Estimates for ideal, clean interfaces

zirconium monotelluride (10-10) grown on Y2BiO2(101) by ML-estimated r²SCAN+rVV10 -> work of separation 0.75 J/m²
IrGe(001) grown on Sr2Ru3O10(10-1) by ML-estimated r²SCAN+rVV10 -> work of separation 1.96 J/m²
I4/mmm Gd2BiO2(001) on Fd-3m ZnFe2O4(100) by ML-estimated r²SCAN+rVV10 (remark: this method failed a lab check: work of separation) -> work of separation 3.38 J/m²
Pm-3m AuZn(111) on Amm2 BaTiO3(010) by ML-estimated r²SCAN+rVV10 (remark: this method failed a lab check: work of separation) -> work of separation 1.01 J/m²